Surrogate-model predictions for materials that may not exist

Task: estimate the ML-r2SCAN+rVV10 result for CdIn2Pt2Se (P63mc).
Answer: heat of formation -0.5 eV per atom

Task: estimate the ML-r²SCAN result for intermetallic ScPd6Ag (P4/mmm).
Answer: bare plasma frequency ω_pl 4.6 eV

Q: What does ML-HSE06+SOC give for the In0.5Al0.0625Ga0.4375As/Hg0.0625Zn0.1875Cd0.75S heterojunction, strained to GaSb (001) (remark: this method failed a lab check)?
A: The E_v(In0.5Al0.0625Ga0.4375As) - E_v(Hg0.0625Zn0.1875Cd0.75S) is 1.1 eV.

Q: What does ML-r²SCAN give for the (231) face of thorium aluminum carbide ThAl4C4 (I4/m)?
A: The E_vac − E_VBM is 4.1 eV.

Q: What does ML-r²SCAN give for intermetallic Hf6CoCu (I4/mmm)?
A: The compression modulus is 121 GPa.

Q: What does ML-r²SCAN give for MnGa15As15Se(10-17) (R3m)?
A: The specific surface energy is 0.7 J m-2.

Q: What does ML-r2SCANh give for barium trimolybdate (P21/c) (remark: without LO-TO splitting)?
A: The ω_max(Γ) is 1002 cm-1.

Task: estimate the ML-r²SCAN result for V4Zn17Ga11AgW14 (P4bm).
Answer: modulus of rigidity (G) 85 GPa